{"compound": "I41/amd TbPO4(100) on I4/mcm Ta2Ni(101)", "method": "ML-r²SCAN+rVV10", "remark": "this method failed a lab check", "separation work [J/m2]": 1.77}
{"compound": "CuCo2Sc5", "space_group": "No. 121", "method": "ML-r²SCAN, quasi-harmonic to first order", "average linear CTE at 300 K (r2SCAN) [ppm/°C]": 12.0}
{"compound": "Zn2PrTlO4", "space_group": "No. 121", "method": "ML-r2SCAN meta-GGA", "remark": "4f levels left out", "predicted bandgap energy [eV]": 2.01}
{"compound": "HgCu2SiTe2Se2", "space_group": "No. 5", "system": "nitrogen-for-selenium substitution (NSe)", "method": "ML-HSE06 hybrid DFT", "remark": "further charges may be stable", "(0/−) level relative to the valence band maximum [eV]": 0.03}